Calculated results with some random noise added

Ca on Hf's site next to Sr on Hf's site in baddeleyite-type HfO2 was studied in approximate HSE06 (remark: the host may rearrange around Ca_Hf–Sr_Hf(0); the host may rearrange around Ca_Hf(0); the host may rearrange around Sr_Hf(0)), where its binding energy with pair and constituents neutral equals 1.14 eV.